Rough figures, taken from calculations and perturbed at random.

Based on approximate r2SCAN meta-GGA, the site energy inside Si$_{0.5}$Ge$_{0.5}$ with respect to that inside Si for Te replacing Ge or Si at the interface between Si$_{0.5}$Ge$_{0.5}$ and the Si(111) substrate (1.95×10¹⁴/cm²) (remark: the alloy is an ordered stand-in) is estimated at 0.06 eV.
Approximate r2SCAN meta-GGA predicts the partitioning energy (bulk Al$_{0.25}$Ga$_{0.75}$N minus bulk GaN) for Fe replacing Al or Ga at the interface of Al$_{0.25}$Ga$_{0.75}$N grown on GaN(0001) (2.85×10¹⁴/cm²) to be about 0.0 eV.
Note that the approximate HSE06 hybrid DFT site energy inside Si$_{0.5}$Ge$_{0.5}$ with respect to that inside Si for Be replacing Ge or Si at the interface between Si$_{0.5}$Ge$_{0.5}$ and the Si(001) substrate (1.69×10¹⁴/cm²) (remark: the alloy is an ordered stand-in) is about -0.61 eV.
The site energy inside Si$_{0.5}$Ge$_{0.5}$ with respect to that inside Si obtained with approximate r2SCAN meta-GGA for Mg replacing Ge or Si at the interface between Si$_{0.5}$Ge$_{0.5}$ and the Si(111) substrate (1.95×10¹⁴/cm²) (remark: the alloy is an ordered stand-in) is about -0.63 eV.
For substitutional S on Ge or Si sites at the Ge/Si$_{0.25}$Ge$_{0.75}$(001) interface (1.59×10¹⁴/cm²) (remark: the alloy is an ordered stand-in), the approximate HSE06 hybrid DFT energy of transfer from bulk Si$_{0.25}$Ge$_{0.75}$ to bulk germanium is about 0.16 eV.
For C in place of Ge or Si at the interface of Ge on Si(110) (1.59×10¹⁴ per cm²), approximate r2SCAN meta-GGA gives the transfer energy from bulk Si to bulk Ge as about 0.20 eV.
Entry for Bi in place of As at the interface of AlAs on GaAs(001) (1.56×10¹⁴ per cm²): approximate HSE06 hybrid DFT partitioning energy (bulk AlAs minus bulk GaAs) = 0.3 eV.
For Br_i at the Si$_{0.5}$Ge$_{0.5}$/Ge(001) heterointerface (1.55×10¹⁴/cm²) (remark: the alloy is an ordered stand-in), the site energy inside Si$_{0.5}$Ge$_{0.5}$ with respect to that inside Ge at the approximate HSE06 hybrid DFT level of theory is about -0.13 eV.
For Te substituting for As at the Al$_{0.25}$Ga$_{0.75}$As/GaAs(001) heterointerface (1.56×10¹⁴/cm²), we find the approximate r2SCAN meta-GGA partitioning energy (bulk Al$_{0.25}$Ga$_{0.75}$As minus bulk GaAs) to be about -0.01 eV.
The approximate HSE06 hybrid DFT result for the transfer energy from bulk Si to bulk Ge of Zn in place of Ge or Si at the interface of Ge on Si(111) (1.95×10¹⁴ per cm²) is -1.0 eV.
At the approximate r2SCAN meta-GGA level, the site energy inside Si$_{0.75}$Ge$_{0.25}$ with respect to that inside Si for Br_i at the Si$_{0.75}$Ge$_{0.25}$/Si(110) heterointerface (1.19×10¹⁴/cm²) (remark: another sort of site lies lower; the alloy is an ordered stand-in) is -0.23 eV.
Within approximate HSE06 hybrid DFT, the energy of transfer from bulk Si$_{0.25}$Ge$_{0.75}$ to bulk germanium for Sb in place of Ge or Si at the interface of Ge on Si0.25Ge0.75(001) (1.59×10¹⁴ per cm²) (remark: the alloy is an ordered stand-in) comes to 0.1 eV.
Modelling F as an interstitial at the interface of Si0.75Ge0.25 on Si(110) (1.19×10¹⁴ per cm²) (remark: the alloy is an ordered stand-in) with approximate HSE06 hybrid DFT, one finds that the site energy inside Si$_{0.75}$Ge$_{0.25}$ with respect to that inside Si is -0.09 eV.
The approximate HSE06 hybrid DFT result for the partitioning energy (bulk In$_{0.5}$Al$_{0.5}$P minus bulk In$_{0.5}$Ga$_{0.5}$P) of Cu_i at the In$_{0.5}$Al$_{0.5}$P/In$_{0.5}$Ga$_{0.5}$P(001) heterointerface (1.55×10¹⁴/cm²) is about -0.2 eV.
In the case of Te replacing As or P at the interface of In$_{0.5}$Al$_{0.5}$As grown on InP(001) (1.43×10¹⁴/cm²), the partitioning energy (bulk In$_{0.5}$Al$_{0.5}$As minus bulk InP) from approximate HSE06 hybrid DFT is about 0.08 eV.
Modelling Sb substituting for Ge or Si at the interface between Si$_{0.5}$Ge$_{0.5}$ and the Ge(001) substrate (1.55×10¹⁴/cm²) (remark: the alloy is an ordered stand-in) with approximate HSE06 hybrid DFT, one finds that the site energy inside Si$_{0.5}$Ge$_{0.5}$ with respect to that inside Ge is 0.0 eV.
Q: What is the approximate r2SCAN meta-GGA partitioning energy (bulk In$_{0.5}$Al$_{0.5}$As minus bulk InP) for Sb replacing As or P at the interface of In$_{0.5}$Al$_{0.5}$As grown on InP(001) (1.43×10¹⁴/cm²)? A: 0.0 eV.
Approximate r2SCAN meta-GGA | H as an interstitial at the interface of AlN on GaN(0001) (2.85×10¹⁴ per cm²) | partitioning energy (bulk AlN minus bulk GaN) | -0.15 eV
